Machine-learning estimates, not calculations

When P4/mbm Mo3B2(100) on I4/mcm Ta2Ni(110) is calculated with estimated r2SCAN+rVV10, the work of separation is 5.19 J/m². We ran estimated r2SCAN+rVV10 on cubic SiC2N4(100) grown on cubic MgSe2(100) and found that its work of separation is 0.79 J/m². When I41/amd MoB(001) on P-4m2 Si3Ge(112) [diamond structure (110)] is calculated with estimated r2SCAN+rVV10 (remark: this method failed a lab check: work of separation), the work of separation is 2.68 J/m². We ran estimated r2SCAN+rVV10 on tetragonal NbAs(001) grown on half-Heusler YPtSb(100) (remark: this method failed a lab check: work of separation) and found that its work of separation is 2.88 J/m². We ran estimated r2SCAN+rVV10 on cubic HfRu(110) grown on CrB-type TaB(001) and found that its work of separation is 5.13 J/m². We ran estimated r2SCAN+rVV10 on Fm-3m Al(100) on Pnma Pd3B(001) and found that its work of separation is 3.34 J/m². We ran estimated r2SCAN+rVV10 on L12 Ni3Si(110) grown on cubic ScPt3(111) and found that its work of separation is 4.11 J/m². When hexagonal MoC(11-20) grown on monoclinic Pt5Se4(001) is calculated with estimated r2SCAN+rVV10, the work of separation is 2.27 J/m². When orthorhombic BiTi8O7(010) grown on rhombohedral Zr3O(10-11) is calculated with estimated r2SCAN+rVV10, the work of separation is 2.05 J/m². We ran estimated r2SCAN+rVV10 on tetragonal CoPt(001) grown on anti-ThCr2Si2-type Gd2BiO2(001) and found that its work of separation is 3.74 J/m². We ran estimated r2SCAN+rVV10 on hexagonal YB2(11-20) grown on cubic ZnGa2O4(100) (remark: this method failed a lab check: work of separation) and found that its work of separation is 3.47 J/m². When cubic LaPb3(111) grown on trigonal Hf2N2S(0001) is calculated with estimated r2SCAN+rVV10 (remark: this method failed a lab check: work of separation), the work of separation is 1.18 J/m².